crystal & symmetry & system & method & ΔH$_{sol}$ (elemental solute reference) [eV] \\
\hline
Fe & Im-3m & dilute Ti solute & ML-DFT-r2SCAN & -0.6 \\
fcc indium & - & dilute Ac solute & ML-DFT-r2SCAN & -1.4 \\
fcc nickel & - & dilute Mn solute & ML-DFT-r2SCAN & -0.4 \\
Cu (copper) & No. 225 & dilute Pt solute & ML-DFT-r2SCAN & -0.6 \\